Surrogate-model predictions for known or invented materials (not simulated directly):

ML-DFT (r2SCAN) run on melt-quenched amorphous CuSi (atomic ratio Cu:Si = 51:49) (remark: a learned potential made the glass) finished: gravimetric density = 5.55 g cm⁻³
ML-r2SCAN+rVV10 run on melt-quenched amorphous HfTeSe (atomic ratio Hf:Te:Se = 12:40:48) (remark: a learned potential made the glass) finished: gravimetric density = 5.57 g cm⁻³
ML-r2SCAN+rVV10 run on melt-quenched amorphous Hf–In–O–N (22.7 at.% Hf, 13.4 at.% In, 60.7 at.% O and 3.2 at.% N) (remark: a learned potential made the glass) finished: gravimetric density = 8.61 g cm⁻³
ML-r2SCAN+rVV10 run on melt-quenched amorphous Si–Mg–Sr–O (22.2 at.% Si, 13.6 at.% Mg, 3.1 at.% Sr and 61.1 at.% O) (remark: a learned potential made the glass) finished: gravimetric density = 2.81 g cm⁻³
ML-r2SCAN+rVV10 run on melt-quenched amorphous WSiSe (atomic ratio W:Si:Se = 6:11:83) (remark: a learned potential made the glass) finished: gravimetric density = 4.10 g cm⁻³
ML-DFT (r2SCAN) run on amorphous Fe68P14B9Ta9 (remark: a learned potential made the glass) finished: gravimetric density = 8.40 g cm⁻³
ML-r2SCAN+rVV10 run on melt-quenched amorphous Hf–Si–Al–O (26.5 at.% Hf, 5.7 at.% Si, 1.3 at.% Al and 66.4 at.% O) (remark: a learned potential made the glass) finished: gravimetric density = 8.05 g cm⁻³
ML-r2SCAN+rVV10 run on amorphous In69Si27Zn4 oxide (remark: a learned potential made the glass) finished: gravimetric density = 5.64 g cm⁻³
ML-r2SCAN+rVV10 run on melt-quenched amorphous Hf–Al–Si–O (12.7 at.% Hf, 12 at.% Al, 10.6 at.% Si and 64.7 at.% O) (remark: a learned potential made the glass) finished: gravimetric density = 5.31 g cm⁻³
ML-DFT (r2SCAN) run on a-ZrSiB (atomic ratio Zr:Si:B = 61:16:23) (remark: a learned potential made the glass) finished: gravimetric density = 5.85 g cm⁻³
ML-r2SCAN+rVV10 run on melt-quenched amorphous Si–Al–Ca–O–N (19.4 at.% Si, 14.8 at.% Al, 8 at.% Ca, 35.2 at.% O and 22.5 at.% N) (remark: a learned potential made the glass) finished: gravimetric density = 2.91 g cm⁻³
ML-r2SCAN+rVV10 run on amorphous Sb52Zn48 oxide (remark: a learned potential made the glass) finished: gravimetric density = 5.98 g cm⁻³
ML-r2SCAN+rVV10 run on melt-quenched amorphous Ti–Al–Ba–O (17.6 at.% Ti, 15.3 at.% Al, 4.5 at.% Ba and 62.6 at.% O) (remark: a learned potential made the glass) finished: gravimetric density = 3.85 g cm⁻³
ML-r2SCAN+rVV10 run on melt-quenched amorphous W–Al–B–O–N (20.5 at.% W, 7.2 at.% Al, 2.4 at.% B, 57.2 at.% O and 12.6 at.% N) (remark: a learned potential made the glass) finished: gravimetric density = 5.76 g cm⁻³
ML-r2SCAN+rVV10 run on melt-quenched amorphous Zn–Si–Al–Sn–O (30.1 at.% Zn, 6.2 at.% Si, 5.3 at.% Al, 2.7 at.% Sn and 55.8 at.% O) (remark: a learned potential made the glass) finished: gravimetric density = 4.80 g cm⁻³
ML-r2SCAN+rVV10 run on melt-quenched amorphous B–Al–Nb–O (24 at.% B, 7.1 at.% Al, 6.4 at.% Nb and 62.5 at.% O) (remark: a learned potential made the glass) finished: gravimetric density = 2.65 g cm⁻³
ML-r2SCAN+rVV10 run on melt-quenched amorphous Ti–Nb–Y–O (19.7 at.% Ti, 10.8 at.% Nb, 1.3 at.% Y and 68.3 at.% O) (remark: a learned potential made the glass) finished: gravimetric density = 4.25 g cm⁻³
ML-r2SCAN+rVV10 run on amorphous Hf76Si24 oxynitride with 50% N (remark: a learned potential made the glass) finished: gravimetric density = 8.54 g cm⁻³
ML-r2SCAN+rVV10 run on melt-quenched amorphous Ta–Al–Si–O (20.2 at.% Ta, 9.1 at.% Al, 2.2 at.% Si and 68.5 at.% O) (remark: a learned potential made the glass) finished: gravimetric density = 6.23 g cm⁻³
ML-DFT (r2SCAN) run on melt-quenched amorphous FeMgSiP (atomic ratio Fe:Mg:Si:P = 36:6:17:41) (remark: a learned potential made the glass) finished: gravimetric density = 4.99 g cm⁻³
ML-r2SCAN+rVV10 run on melt-quenched amorphous Zn–Ti–In–O (18.7 at.% Zn, 15.8 at.% Ti, 6.1 at.% In and 59.4 at.% O) (remark: a learned potential made the glass) finished: gravimetric density = 5.15 g cm⁻³
ML-r2SCAN+rVV10 run on melt-quenched amorphous Si–Ti–Sr–La–O (19.1 at.% Si, 10.4 at.% Ti, 3.1 at.% Sr, 2.1 at.% La and 65.3 at.% O) (remark: a learned potential made the glass) finished: gravimetric density = 3.17 g cm⁻³
ML-r2SCAN+rVV10 run on melt-quenched amorphous Si–Ge–O–N (18.5 at.% Si, 16.4 at.% Ge, 55.3 at.% O and 9.8 at.% N) (remark: a learned potential made the glass) finished: gravimetric density = 3.12 g cm⁻³
ML-r2SCAN+rVV10 run on melt-quenched amorphous W–Si–O–N (16.1 at.% W, 13.7 at.% Si, 59.7 at.% O and 10.5 at.% N) (remark: a learned potential made the glass) finished: gravimetric density = 4.92 g cm⁻³